Rough figures, taken from calculations and perturbed at random

approximate HSE06 hybrid DFT predicts that the H-Mg pair (H_i–Mg_Si) in 4H-SiC has an association energy for E_F at the CBM (energy released on pairing) of 0.01 eV.